Surrogate-model predictions

{"formula": "Ba5Ta4O15(0001) [P-3m1] grown on LiNbO2(0001) [P63/mmc]", "xc": "ML-r²SCAN+rVV10", "work of separation [J/m²]": 1.82}